Estimates, from a fitted model

The ML-estimated heat of formation of Ba2MnSO6 is on the order of -2.59 eV/atom. The ML-estimated electron effective mass m_e* of C0.97B0.03 is on the order of 0.79 m₀. The ML-estimated band gap of Sr2GeTe4 is on the order of 1.11 eV. The ML-estimated electron affinity of neodymium dioxide (NdO2) is on the order of 2.33 eV.